Surrogate-model predictions (not calculations).

[ML-r2SCAN+rVV10 with HSE06 band edges] cubic LaPt2(100)/tetragonal Cu2ZnGeSe4(001) interface (remark: this method failed a lab check): electron Schottky barrier = 0.28 eV
[ML-DFT-r2SCAN] Zr3Nb on amorphous ZrO2 (remark: a learned potential made the glass): unrelaxed W_ad = 4.14 J/m^2
[ML-r2SCAN with HSE06 band edges] Hf3ZrO8 (P1), Nb on Hf's site, in the growth that favours it most (remark: further charges may be stable): defect formation energy with E_F halfway between the VBM and CBM = 0.26 eV
[ML-r2SCAN with HSE06's shift] amorphous GeSbSe (atomic ratio Ge:Sb:Se = 15:9:76) (remark: a learned potential made the glass; this method failed a lab check): predicted Tauc optical gap = 1.59 eV